Surrogate-model predictions

Task: estimate the surrogate HSE06 result for a nearest-neighbor pair of a Sr_Zr substitution and Se in place of one O atom in monoclinic ZrO2.
Answer: binding energy (positive if they attract) (Se_O(+2) + Sr_Zr(-2) → Se_O–Sr_Zr(0)) 1.45 eV

Q: What does surrogate HSE06 give for Hf on In's site next to S on P's site in zinc-blende InP (space group F-43m)?
A: The energy lowering upon pairing, Hf_In(+1) + S_P(+1) → Hf_In–S_P(+2) is -0.46 eV.

Q: What does estimated HSE06 give for a nearest-neighbor pair of Te in place of one O atom and Be replacing an Y atom in bixbyite Y2O3 (remark: shallow levels aren't counted)?
A: The ε(+1/-1) above the valence band maximum is 2.3 eV.

Q: What does estimated HSE06 give for a complex of a vacancy on the F sublattice and Zr on the Ca sublattice at nearest-neighbour separation in fluorite CaF2 (remark: shallow levels aren't counted)?
A: The transition level for -1/-2 relative to the VBM is 9.21 eV.

Q: What does ML-HSE06 give for Cd on Sr's site next to Na on Sr's site in tetragonal SrTiO3?
A: The fixed-charge binding energy for Cd_Sr(0) + Na_Sr(-1) + h⁺ → Cd_Sr–Na_Sr(0) is 0.04 eV.

Task: estimate the ML-estimated HSE06 result for C on O's site next to interstitial Co in monoclinic HfO2.
Answer: binding energy (positive if they attract) (C_O(+4) + Co_i(+2) → C_O–Co_i(+6)) -1.18 eV

Task: estimate the estimated HSE06 result for Na on In's site next to Y on In's site in bixbyite In2O3.
Answer: complex binding energy, Na_In(-1) + Y_In(0) → Na_In–Y_In(-1) 0.14 eV

Q: What does estimated HSE06 give for the 1NN complex of the Mg_Ge substitutional defect with the C_Ge substitutional defect in α-quartz GeO2 (space group P3121)?
A: The binding energy (positive if they attract) (Fermi level at mid-gap) is 1.05 eV.

Q: What does estimated HSE06 give for the first-neighbour pair formed by La substituting for Zr and Sc on the Hf sublattice in HfZrO4 (space group Pc) (an ordered alloy)?
A: The binding energy in the neutral charge state is 0.98 eV.

Task: estimate the ML-predicted HSE06 result for La on Ga's site next to interstitial Li in beta-Ga2O3 (space group C2/m).
Answer: binding energy of the complex formed via La_Ga(0) + Li_i(+1) → La_Ga–Li_i(+1) 0.14 eV

Q: What does estimated HSE06 give for the Si_Ga-V_N complex in wurtzite GaN?
A: The binding energy (positive if they attract) (Si_Ga(+1) + v_N(+1) → Si_Ga–v_N(+2)) is -0.93 eV.

Task: estimate the ML-HSE06 result for Cl on O's site next to Mg on Ti's site in anatase TiO2 (remark: shallow levels aren't counted).
Answer: +1/-1 level below the conduction band minimum 2.26 eV

Task: estimate the surrogate HSE06 result for the nearest-neighbour pair of the V_S defect and Ge at a site normally held by W in 2H-WS2 (space group P63/mmc).
Answer: binding energy (attraction positive) for Ge_W(-2) + v_S(0) → Ge_W–v_S(-2) 0.47 eV

Task: estimate the ML-predicted HSE06 result for N on O's site next to N on O's site in rutile SnO2 (remark: shallow levels aren't counted).
Answer: transition level for +2/0 relative to the VBM 1.85 eV

Task: estimate the ML-predicted HSE06 result for the Cu interstitial immediately neighbouring a single Se atom replacing Si in Si-I (remark: shallow levels aren't counted).
Answer: transition level above valence band (+2/+1) 0.11 eV

Q: What does ML-predicted HSE06 give for Cl on C's site next to interstitial Li in 4H-SiC (remark: shallow levels aren't counted)?
A: The position of the +2/+1 level above the VBM is 2.3 eV.

Q: What does ML-HSE06 give for a complex of a single Ge atom replacing Si and Se on the O sublattice at nearest-neighbour separation in α-quartz SiO2?
A: The binding energy (positive if they attract) (Fermi level at the valence band's top) is 0.99 eV.

Task: estimate the ML-estimated HSE06 result for the first-neighbour pair formed by Mg on the Ge sublattice and one Sn atom in place of a host Ge atom in Ge-I.
Answer: pair binding energy at total charge -2 -0.1 eV

Q: What does ML-HSE06 give for tellurium hopping via vacancies in AlN (space group P63mc) (wurtzite, on N's site, paired with a vacancy of N, charge 0)?
A: The migration barrier is 5.09 eV.

Task: estimate the ML-HSE06 result for the Ba_Al-P_O pair in α-Al2O3 (space group R-3c).
Answer: defect-pair binding energy for Ba_Al(-1) + P_O(+3) → Ba_Al–P_O(+2) 3.88 eV

Q: What does ML-estimated HSE06 give for Na on Zn's site next to a vacancy of Zn in cubic ZnTe (remark: shallow levels aren't counted)?
A: The transition level above valence band (0/-1) is 0.06 eV.

Q: What does ML-estimated HSE06 give for the first-neighbour pair formed by the Sr-on-Mg substitution and an empty O lattice site in periclase (MgO) (remark: shallow levels aren't counted)?
A: The +2/+1 level relative to the VBM is 2.66 eV.

Task: estimate the surrogate HSE06 result for interstitial Cl directly beside substitutional B on the Ga site in zinc-blende GaAs.
Answer: binding energy (positive if they attract) (Fermi level at the valence band's top) 0.42 eV

Task: estimate the ML-HSE06 result for the nearest-neighbour pair of the O_i defect and one Ge atom in place of a host C atom in C (space group Fd-3m).
Answer: neutral-state association energy 0.03 eV